Throughout this document, values are a machine-learned model's estimates of what the named functional would produce, not calculations or measurements. Some random noise has been added.

What does surrogate r2SCAN give for the bulk-to-interface transfer energy (dopant energy at the best interface site minus that in the semiconductor) of the Pt_i defect at the buried interface of Mo-covered Ge(001) (remark: an idealized interface)? about -2.2 eV.
Result for the Pt interstitial at the interface of Ti3Cu4 (relaxed from COD 1525233) on Ge(001) (remark: an idealized interface), surrogate r2SCAN level, segregation energy: about -3.3 eV.
Note on Ga at a site normally held by Ge at the junction of FeGe and Ge(110) (remark: an idealized interface): best-site segregation energy with surrogate r2SCAN is 0.01 eV.
Next is the B_Si substitutional defect at the interface of SiGe(110) with an overlayer of TiAl (remark: an idealized interface), where surrogate r2SCAN puts the bulk-to-interface segregation energy at -0.93 eV.
In this work, the interfacial segregation energy (energy at the preferred interface site, taking the semiconductor interior as zero) for Ru at an interstitial site at the interface between Ru (hcp) and Ge(111) (remark: an idealized interface) at the surrogate r2SCAN level is -1.9 eV.
Our surrogate r2SCAN estimate of the segregation energy per atom (most stable interface position minus a position inside the semiconductor) for YGe on Si(110) with P substituting for Si at the interface (remark: an idealized interface) is -1.0 eV.
Surrogate r2SCAN | an extra Sc atom between lattice sites sitting between the Rh2Si (Co2Si type) film and the SiGe(001) surface (remark: an idealized interface) | segregation energy per atom (most stable interface position minus a position inside the semiconductor) | -2.93 eV
The surrogate r2SCAN value of the interface segregation energy (referenced to the dopant inside the semiconductor, negative if the best interface site attracts it) for a single Al interstitial at the interface of Mo3Ge on Si(110) (remark: an idealized interface) is -2.6 eV.
Note that the surrogate r2SCAN solute segregation energy (energy with the dopant at its preferred interface site less that with it in the semiconductor) for one Pd atom in an interstitial position at the junction of Ag and Ge(111) (remark: an idealized interface) is -1.03 eV.
